{"compound": "SbSO4F3", "space_group": "P212121, #19", "method": "ML-r²SCAN+rVV10", "electron band mass [m_e]": 0.8}
{"compound": "Tl2Mg6RbK6F21", "space_group": "I4/mmm, #139", "method": "ML-r2SCAN meta-GGA", "electron band mass [m_e]": 1.3}
{"compound": "CuKF6", "space_group": "R-3m, #166", "method": "ML-r2SCAN meta-GGA", "electron band mass [m_e]": 4}
{"compound": "AgKGa2Cl8", "space_group": "R-3", "method": "ML-r²SCAN+rVV10", "electron band mass [m_e]": 0.5}
{"compound": "Mo5KTe13", "space_group": "P21, #4", "method": "ML-r²SCAN+U", "electron band mass [m_e]": 3}
{"compound": "Zn3Y2P4O16", "space_group": "P63/m, #176", "method": "ML-r2SCAN meta-GGA", "electron band mass [m_e]": 0.5}
{"compound": "Ba2SnTe2S2", "space_group": "P21/m", "method": "ML-r²SCAN+rVV10, without spin-orbit coupling, over all directions", "electron band mass [m_e]": 0.4}
{"compound": "MoCu2Se4", "space_group": "P-42m, #111", "method": "ML-r²SCAN+rVV10", "electron band mass [m_e]": 1.3}
{"compound": "W2Sc2O9", "space_group": "Cmcm, #63", "method": "ML-r2SCAN meta-GGA", "electron band mass [m_e]": 1.2}
{"compound": "Rb10O3Cl4", "space_group": "I4/mmm", "method": "ML-r²SCAN+rVV10", "electron band mass [m_e]": 0.4}
{"compound": "Re2K3OBr10", "space_group": "I422, #97", "method": "ML-r²SCAN+rVV10", "electron band mass [m_e]": 11}
{"compound": "sodium metaniobate", "space_group": "Cmcm, #63", "method": "ML-HSE06 with spin-orbit coupling where it matters, over all directions", "electron band mass [m_e]": 0.5}
{"compound": "Sc2Sn2S3N2O19", "space_group": "P-1", "method": "ML-r²SCAN+rVV10", "electron band mass [m_e]": 7}
{"compound": "dipotassium monoxide", "space_group": "R-3m, #166", "method": "ML-r²SCAN+rVV10", "electron band mass [m_e]": 0.4}
{"compound": "GdLu2Al5O12", "space_group": "I4122", "method": "ML-r²SCAN+rVV10", "electron band mass [m_e]": 2.6}
{"compound": "HfTaSb3O12", "space_group": "R3c, #161", "method": "ML-r2SCAN meta-GGA", "electron band mass [m_e]": 0.5}